Rough figures, taken from calculations and perturbed at random.

The approximate HSE06 transition level ε(1+/0) measured from the VBM for the Al_La–Oᵢ complex in hexagonal La₂O₃ is about 1.30 eV.
Here the conduction band offset (Y₂GeO₅ relative to La₂SiO₅) for monoclinic Y₂GeO₅ (201̄)/X₁-La₂SiO₅ (010) is given by approximate r2SCAN+rVV10 with HSE06 band edges as about -0.73 eV.
For the shift in band alignment of silicon with respect to Si₀.₇₅Ge₀.₂₅ of the Si-on-Si₀.₇₅Ge₀.₂₅(001) heterojunction with Pb incorporated on an interfacial Ge or Si lattice site (sheet concentration of 1.66×10¹⁴ atoms/cm²) (remark: the alloy is an ordered stand-in), approximate r2SCAN yields 0.0 eV.
Checked the approximate r2SCAN+rVV10 with HSE06 band edges valence band offset (HfSe₂ relative to Mo₀.₇₅W₀.₂₅Te₂) for 1L-MoₓW₁₋ₓTe₂ (x = 0.75)/1L-HfSe₂ (remark: this method failed a lab check: barrier for holes) and got about -0.46 eV.
